Estimated by a model fitted to DFT

With ML-predicted HSE06, we obtain for Ca on Sn's site next to S on O's site in rutile SnO2 (remark: shallow levels aren't counted) a thermodynamic +4/+2 level above the valence band of 1.25 eV. Calculations on the nearest-neighbour pair of the P-on-Zr substitution and C at a site normally held by Hf in HfZrO4 (Pc) (an ordered alloy) with ML-HSE06 yield a defect-pair binding energy for C_Hf(-2) + P_Zr(-1) → C_Hf–P_Zr(-3) of 1.52 eV. Calculations on a sodium interstitial beside lutetium at a silicon site in c-Si with ML-HSE06 yield a binding energy of the complex formed via Lu_Si(-1) + Na_i(+1) → Lu_Si–Na_i(0) of 0.69 eV. Calculations on interstitially diffusing Ta carrying total charge 0 in ZrO2 (tetragonal) with ML-estimated r2SCAN yield a migration barrier of 1.74 eV. Calculations on one Cu atom in an interstitial position with one Fe atom in an interstitial position as its nearest neighbour in α-quartz SiO2 with ML-estimated HSE06 yield a complex binding energy for total charge -1 of 0.8 eV. With estimated r2SCAN, we obtain for Cr atom at an interstitial site with charge +1 in HfO2 (polar orthorhombic) a migration barrier of 2.68 eV. Calculations on migration of interstitial Mo in Y3Al5O12 (Ia-3d) (garnet, charge +2) with ML-estimated HSE06 yield an energy barrier for diffusion (excluding formation) of 1.17 eV. Calculations on the nearest-neighbour pair of a single Fe interstitial and the Ni-on-Si substitution in 4H-SiC (P63mc) with estimated HSE06 yield a neutral binding energy of 2.68 eV.